Estimates, from a fitted model

# ML-estimated lattice constant c [ångströms]; ML-estimated rigidity [GPa]; ML-estimated Debye temperature Θ_D [K]; ML-estimated heat of formation [eV/atom]; ML-estimated highest Raman-active frequency [meV]
GdRb9Te6 (I4/m): 9.7 6.9 125 -1.3 16.6
Ca2Ba2P2O (I4/mmm): 16.9 32.7 289 -1.8 46.7
Ca8Ge5C4O16Cl8 (P4_2/mmc): 11.0 20.0 309 -2.3 175
Co0.4Fe0.6Sn (P6/mmm): 5.00 56 320 -0.07 32.6
Cr2AlDy (P6_3/mmc): 7.3 47.2 323 -0.17 40.6
Ba4In2Te1.6Se0.4S5 (P4/mbm): 12.0 21.6 207 -1.8 43.7
CuBiTeO0.95Br0.05 (P4/nmm): 9.7 21.0 189 -0.62 49.6
SnCoHg2S4 (I-42m): 9.4 17.5 193 -0.39 42.7